Estimated by a model fitted to DFT

BaSnO3 (100) deposited on OsP2 (101)
functional: ML-r²SCAN+rVV10
work of separation: 2.41 J/m2

KNdS2 (10-11) deposited on BaF2 (111)
functional: ML-r²SCAN+rVV10
work of separation: 0.48 J/m2

Ta2N (11-2-1) deposited on tetragonal HfO2 (001)
functional: ML-r²SCAN+rVV10
remark: this method failed a lab check: work of separation
work of separation: 1.98 J/m2

Mo2C (010) deposited on YNi2 (110)
functional: ML-r²SCAN+rVV10
work of separation: 4.3 J/m2

Fe (100) deposited on InGaO3 (11-20)
functional: ML-r²SCAN+rVV10
remark: this method failed a lab check: work of separation
work of separation: 2.08 J/m2

P4/mbm Hf3Ge2(100) on Fm-3m Rh2P(110)
functional: ML-r²SCAN+rVV10
work of separation: 3.64 J/m2

Cmcm YGe(001) on Cmc21 Ag5SbS4(010)
functional: ML-r²SCAN+rVV10
remark: this method failed a lab check: work of separation
work of separation: 1.69 J/m2

RbYS2 (10-14) deposited on SrZrN2 (10-14)
functional: ML-r²SCAN+rVV10
work of separation: 0.64 J/m2

Cmce Bi2TeO6(010) on Cmcm Gd3NbO7(010)
functional: ML-r²SCAN+rVV10
work of separation: 1.86 J/m2

Ti3O (0001) deposited on tetragonal GeO2 (101)
functional: ML-r²SCAN+rVV10
remark: this method failed a lab check: work of separation
work of separation: 6.97 J/m2

Zr3GeO8 (001) deposited on BaSiF6 (10-10)
functional: ML-r²SCAN+rVV10
work of separation: 0.53 J/m2

FePd (101) deposited on MoO3 (100)
functional: ML-r²SCAN+rVV10
remark: this method failed a lab check: work of separation
work of separation: 1.15 J/m2

CuS2 (110) deposited on Sr2Ta2O7 (010)
functional: ML-r²SCAN+rVV10
remark: this method failed a lab check: work of separation
work of separation: 0.44 J/m2

Fm-3m Ag(110) on Pnma HfSi(210)
functional: ML-r²SCAN+rVV10
work of separation: 2.04 J/m2

P63/mmc Nb2AlC(0001) on P-3m1 CaMg2Bi2(0001)
functional: ML-r²SCAN+rVV10
remark: this method failed a lab check: work of separation
work of separation: 2.24 J/m2

I41md TaP(001) on I-43d Cu15Si4(100)
functional: ML-r²SCAN+rVV10
work of separation: 4.14 J/m2

I4/mmm WSi2(001) on Pnma SrCaGe(001)
functional: ML-r²SCAN+rVV10
remark: this method failed a lab check: work of separation
work of separation: 1.77 J/m2

Pd5B2 (100) deposited on V2C (110)
functional: ML-r²SCAN+rVV10
work of separation: 4.48 J/m2

TiAl3 (001) deposited on Ni2In3 (10-10)
functional: ML-r²SCAN+rVV10
work of separation: 3.03 J/m2

LaOBr (001) deposited on Ba2ZnO3 (001)
functional: ML-r²SCAN+rVV10
work of separation: 0.32 J/m2

Ni3S2 (21-31) deposited on InAs (110)
functional: ML-r²SCAN+rVV10
remark: this method failed a lab check: work of separation
work of separation: 0.58 J/m2

P4/nmm PrSF(001) on Fm-3m AgBr(100)
functional: ML-r²SCAN+rVV10
work of separation: 0.95 J/m2

CuAu (110) deposited on YPO4 (100)
functional: ML-r²SCAN+rVV10
remark: this method failed a lab check: work of separation
work of separation: 0.72 J/m2

hexagonal NbN (10-12) deposited on AuSn4 (010)
functional: ML-r²SCAN+rVV10
work of separation: 2.81 J/m2

YbSi2 (11-20) deposited on NdSe (100)
functional: ML-r²SCAN+rVV10
work of separation: 1.32 J/m2

MoSe2 (0001) deposited on NaCl (100)
functional: ML-r²SCAN+rVV10
work of separation: 0.26 J/m2

Cu (100) deposited on La2O2Se (01-11)
functional: ML-r²SCAN+rVV10
remark: this method failed a lab check: work of separation
work of separation: 1.13 J/m2

P63mc MoN(10-10) on Pm-3m LaPd3(100)
functional: ML-r²SCAN+rVV10
work of separation: 3.01 J/m2

ThSe (100) deposited on InTe (100)
functional: ML-r²SCAN+rVV10
work of separation: 1.62 J/m2

NiAl (110) on a MoSi-terminated Mo3Si (001) substrate
functional: ML-r²SCAN+rVV10
remark: this method has passed no lab check, and failed one on pairs that react
work of separation: 3.52 J/m2

CrB4 (100) deposited on PbSe (110)
functional: ML-r²SCAN+rVV10
remark: this method failed a lab check: work of separation
work of separation: 2.14 J/m2

Au (111) deposited on SrS2 (100)
functional: ML-r²SCAN+rVV10
remark: this method failed a lab check: work of separation
work of separation: 1.09 J/m2